# Output of a DFT surrogate for real and hypothetical materials (not simulated directly)

[ML-r2SCAN meta-GGA] Y₂In₄Zn₃ (C2/m): unscreened plasma energy of free electrons = 4.53 eV
[ML-r2SCAN meta-GGA] Mg₂Al (P2₁/c): unscreened plasma energy of free electrons = 6.09 eV
[ML-r2SCAN meta-GGA] YPt₄Al₃ (R-3m): unscreened plasma energy of free electrons = 4.95 eV
[ML-r²SCAN+rVV10] Pt₂CuTe₃ (P-3m1): unscreened plasma energy of free electrons = 2.35 eV
[ML-r2SCAN meta-GGA] F₂Sr₂In (Pmma): unscreened plasma energy of free electrons = 2.80 eV
[ML-r2SCAN meta-GGA] HfMg₇ (Fm-3m): unscreened plasma energy of free electrons = 4.22 eV
[ML-r2SCAN meta-GGA] Ta₃Pt₅ (P-62m): unscreened plasma energy of free electrons = 2.77 eV
[ML-r2SCAN meta-GGA] BaGe₆Au (R-3m): unscreened plasma energy of free electrons = 3.12 eV
[ML-r2SCAN meta-GGA] Hf₂AgSn₃₀Ir₂ (Pm-3m): unscreened plasma energy of free electrons = 3.04 eV
[ML-r2SCAN meta-GGA] W3Ni3S (Fd-3m): unscreened plasma energy of free electrons = 2.08 eV
[ML-r2SCAN meta-GGA] Cu₇Au₃Al₄ (C2/m): unscreened plasma energy of free electrons = 7.07 eV
[ML-r2SCAN meta-GGA] Ti2MnPtNi2Al2 (P-4m2): unscreened plasma energy of free electrons = 3.49 eV
[ML-r2SCAN meta-GGA] TiTa₂PtN (P4/mmm): unscreened plasma energy of free electrons = 4.12 eV
[ML-r2SCAN meta-GGA] SiNb₂ (I4/mmm): unscreened plasma energy of free electrons = 4.65 eV
[ML-r2SCAN meta-GGA] Y₃RhAu (Cmcm): unscreened plasma energy of free electrons = 3.29 eV
[ML-r2SCAN meta-GGA] GaGePt₄ (P2₁/c): unscreened plasma energy of free electrons = 3.89 eV